Rough figures, taken from calculations and perturbed at random

monoclinic HfO2, V_O-H_i pair by approximate HSE06 (remark: the atom fills the vacancy) → binding energy of the neutral pair 3.19 eV